Estimates for ideal, clean interfaces

| crystal | method | remark | W$_{sep}$ [J/m2] |
|---|---|---|---|
| LuRh$_2$(100) [Fd-3m]/VIr$_3$(100) [Pm-3m] | surrogate r2SCAN+rVV10 | - | 5.29 |
| Cr$_5$B$_3$(112) [I4/mcm]/NiAl(110) [Pm-3m] | surrogate r2SCAN+rVV10 | - | 4.14 |
| Co(111) [Fm-3m]/TeO$_2$(101) [P4$_1$2$_1$2] | surrogate r2SCAN+rVV10 | this method failed a lab check: work of separation | 1.5 |
| P63/mmc Re(0001) on P42/mnm SnO2(101) | surrogate r2SCAN+rVV10 | this method failed a lab check: work of separation | 3.18 |
| Pm-3m PrMg(100) on Im-3 IrP3(100) | surrogate r2SCAN+rVV10 | this method failed a lab check: work of separation | 3.36 |
| TiW(100) [Fd-3m] [bcc (100)]/NaYS$_2$(10-14) [R-3m] | surrogate r2SCAN+rVV10 | this method failed a lab check: work of separation | 1.17 |
| Al(111) bonded to TiAl-terminated Ti$_3$AlN(111) | surrogate r2SCAN+rVV10 | this method has passed no lab check, and failed one on pairs that react | 3.16 |
| PrPt$_2$(110) [Fd-3m]/CuAu$_3$(110) [Pm-3m] | surrogate r2SCAN+rVV10 | - | 3.22 |
| BeAl$_2$O$_4$(100) [Pnma]/SrAl$_4$O$_7$(100) [C2/c] | surrogate r2SCAN+rVV10 | - | 1.9 |
| Zr$_3$Te(100) [I-4]/RuO$_2$(101) [P4$_2$/mnm] | surrogate r2SCAN+rVV10 | - | 4.44 |
| InNbO$_4$(11-1) [P2/c]/YN(100) [Fm-3m] | surrogate r2SCAN+rVV10 | - | 1.46 |
| Cr$_3$C(011) [Pnma]/Mg(0001) [P6$_3$/mmc] | surrogate r2SCAN+rVV10 | - | 2.8 |